Learned estimates of DFT results for real and hypothetical materials (not simulated directly)

According to ML-r²SCAN+rVV10, RbHoS₂(10-14) (R-3m) covered by Cu₂SnTe₃(010) (Imm2) (remark: this method failed a lab check) has an ideal work of separation (W_sep) of 0.4 J/m2.
According to ML-r²SCAN+rVV10, NdSe₂(100) (P2₁/c) covered by NbGa₃(101) (I4/mmm) (remark: this method failed a lab check) has an ideal work of separation (W_sep) of 1.3 J/m2.
At the ML-r²SCAN+rVV10 level, K₂Se₃(110) (Cmc2₁) covered by NaBr(100) (Fm-3m) (remark: this method failed a lab check) shows an ideal work of separation (W_sep) of 0.2 J/m2.
According to ML-r²SCAN+rVV10, Ti₅Al₂C₃(0001) (R-3m) covered by Mg(10-10) (P6₃/mmc) (remark: this method failed a lab check) has an ideal work of separation (W_sep) of 2.7 J/m2.
At the ML-r²SCAN+rVV10 level, W(100) (Im-3m) covered by NbIr(101) (P4/mmm) (remark: this method failed a lab check) shows an ideal work of separation (W_sep) of 5.5 J/m2.
At the ML-r²SCAN+rVV10 level, MgS(100) (Fm-3m) covered by Al(111) (Fm-3m) (remark: this method failed a lab check) shows an ideal work of separation (W_sep) of 0.4 J/m2.
At the ML-r²SCAN+rVV10 level, Pr₂O₃(01-11) (P-3m1) covered by BaMoO₄(001) (I4₁/a), fit 2 (remark: this method failed a lab check) shows an ideal work of separation (W_sep) of 1.0 J/m2.
At the ML-r²SCAN+rVV10 level, Im-3m W(111) on R-3m CaCN2(01-12) (remark: this method failed a lab check) shows an ideal work of separation (W_sep) of 1.4 J/m2.
At the ML-r²SCAN+rVV10 level, CaSe(100) (Fm-3m) covered by Al(111) (Fm-3m) (remark: this method failed a lab check) shows an ideal work of separation (W_sep) of 0.5 J/m2.
According to ML-r²SCAN+rVV10, GeO₂(110) (P4₂/mnm) covered by CoSi₂(110) (Fm-3m), fit 3 (remark: this method failed a lab check) has an ideal work of separation (W_sep) of 1.4 J/m2.
According to ML-r²SCAN+rVV10, InAs(110) (F-43m) covered by YSi₂(10-10) (P6/mmm) (remark: this method failed a lab check) has an ideal work of separation (W_sep) of 0.8 J/m2.
According to ML-r²SCAN+rVV10, ThSe(100) (Fm-3m) covered by C(111) (Fd-3m) (remark: this method failed a lab check) has an ideal work of separation (W_sep) of 4.2 J/m2.
According to ML-r²SCAN+rVV10, P63/mmc PtSn(10-10) on P4/mmm MnIr(112) (remark: this method failed a lab check) has an ideal work of separation (W_sep) of 3.0 J/m2.
At the ML-r²SCAN+rVV10 level, InSb(100) (F-43m) covered by ZnF₂(100) (P4₂/mnm) (remark: this method failed a lab check) shows an ideal work of separation (W_sep) of 0.6 J/m2.
At the ML-r²SCAN+rVV10 level, PtGe₂(110) (Pnnm) covered by ZnTe(110) (F-43m) (remark: this method failed a lab check) shows an ideal work of separation (W_sep) of 0.8 J/m2.
According to ML-r²SCAN+rVV10, P-31m Ta2N(10-10) on Pmmn Cu3Sn(001) (remark: this method failed a lab check) has an ideal work of separation (W_sep) of 2.8 J/m2.